IrRh4ZrGa2 (space group P-42m) was studied in ML-r2SCAN, where its plasma frequency equals 3.12 eV.
Within ML-r2SCAN+rVV10, BaHfHgO2Br2 (space group P1) is found to have an electron band mass of 0.85 m_0.